Q: What does ML-r²SCAN+rVV10 give for Ba2P2Se6 (space group P21/c)?
A: The bulk modulus B is 29 GPa.

Q: What does ML-r²SCAN+rVV10 give for TaTe₁₀Ir₂OF₃ (space group No. 156)?
A: The E(next same-spin CB) − E(lowest CB) is 0.13 eV.

Q: What does ML-HSE06 with spin–orbit coupling give for Al0.625Ga0.375As0.375P0.625/Si on Al0.125Ga0.875P(001)?
A: The estimated bandgap of Al₀.₆₂₅Ga₀.₃₇₅As₀.₃₇₅P₀.₆₂₅ is 1.79 eV.

Q: What does ML-r²SCAN+rVV10 give for La₅InBi₂ (space group No. 55)?
A: The elastic modulus (E) is 61 GPa.

Task: estimate the ML-r²SCAN result for GaFe₃NiSn₆ (space group No. 139).
Answer: ε_2^inter(1.5 eV) 33.1

Task: estimate the ML-r²SCAN+rVV10 result for LaRh₂(100) (Fd3̄m) on ZnSe(110) (F4̄3m).
Answer: interfacial dipole -1.17 eV

Task: estimate the ML-r²SCAN result for Sc₃Pt₂Ga₄ (space group No. 12).
Answer: ε_2^inter(3 eV) 13.4

Q: What does ML-r²SCAN give for BaPd₂Ga₉ (space group No. 191)?
A: The unscreened intraband plasma energy is 4.53 eV.